Surrogate-model predictions

| compound | method | remark | result |
|---|---|---|---|
| P-3m1 Ni2In3(10-10) on P63/mmc LiNbO2(0001) | ML-r2SCAN+rVV10 | this method failed a lab check: work of separation | separation work 1.15 J m-2 |
| Sr(001) bonded to HfO<sub>2</sub>(210) (polar orthorhombic hafnia structure) | ML-r2SCAN+rVV10 | this method failed a lab check: a work of adhesion's change between two substrates | ideal work of separation (W<sub>sep</sub>) 1.39 J m-2 |
| Fm-3m KF(100) on Fm-3m SnTe(110) | ML-r2SCAN+rVV10 | - | separation work 0.22 J m-2 |
| FeB-type ZrGe(010) covered by hexagonal Ta<sub>4</sub>AlC<sub>3</sub>(0001) | ML-r2SCAN+rVV10 | - | separation work 3.7 J m-2 |
| cubic CuI(110) covered by SiO<sub>2</sub>(110) [I-42d] | ML-r2SCAN+rVV10 | - | separation work 0.65 J m-2 |
| CsCl-type VTc(111) covered by cubic YZn(100) | ML-r2SCAN+rVV10 | - | separation work 4.06 J m-2 |
| tetragonal CuGaTe<sub>2</sub>(110) covered by cubic TbHg(110) | ML-r2SCAN+rVV10 | this method failed a lab check: work of separation | separation work 1.51 J m-2 |
| tetragonal ScVO<sub>4</sub>(100) covered by 1T-PtTe<sub>2</sub>(0001) | ML-r2SCAN+rVV10 | this method failed a lab check: work of separation | separation work 0.37 J m-2 |